Estimated by a model fitted to DFT

beta-SiC, Sc_Si–N_Si by ML-HSE06 => pairing energy for neutral defects (positive if bound) 2.62 eV
alpha-Al2O3, Br_O–Be_Al by estimated HSE06 => pairing energy for Be_Al (q = +2) + Br_O (q = +2) ⇌ (Be_Al–Br_O) (q = +4) (positive if bound) 1.01 eV
monoclinic ZrO2 (P21/c), Li on Zr's site next to interstitial Na by ML-HSE06 => pairing energy for neutral defects (positive if bound) 5.24 eV
m-HfO2, Cu_i–Co_i by ML-predicted HSE06 => pairing energy for Co_i (q = +1) + Cu_i (q = +1) ⇌ (Co_i–Cu_i) (q = +2) (positive if bound) 0.16 eV